Machine-learning estimates, not calculations

HfZrO4 (Pc), Ba on Hf's site next to interstitial Cu, an ordered alloy
functional: ML-HSE06
remark: shallow levels aren't counted
ε(0/-1) − E_v: 2.61 eV

quartz-type GeO2, pair made of germanium-site hafnium and germanium-site zinc
functional: ML-predicted HSE06
remark: shallow levels aren't counted
ε(0/-1) − E_v: 2.16 eV

zinc-blende AlAs, pair made of aluminum-site barium and aluminum-site tin
functional: surrogate HSE06
remark: shallow levels aren't counted
ε(+2/+1) − E_v: 0.22 eV

HfSiO4 (I41/amd), Na on Hf's site next to P on Si's site
functional: estimated HSE06
remark: shallow levels aren't counted
ε(0/-2) − E_v: 1.34 eV

4H-SiC (P63mc), P on Si's site next to a vacancy of C
functional: ML-HSE06
remark: shallow levels aren't counted
ε(+1/0) − E_v: 1.88 eV

rhombohedral LaAlO3 (R-3c), Si on Al's site next to W on La's site
functional: surrogate HSE06
remark: shallow levels aren't counted
ε(+2/+1) − E_v: 4.01 eV

wurtzite BeO (P63mc), pair made of beryllium-site germanium and chromium at an interstitial site
functional: ML-HSE06
remark: shallow levels aren't counted
ε(+3/+2) − E_v: 3.66 eV

monoclinic ZrO2 (P21/c), pair made of zirconium-site boron and lithium at an interstitial site
functional: surrogate HSE06
remark: shallow levels aren't counted
ε(+1/0) − E_v: 0.84 eV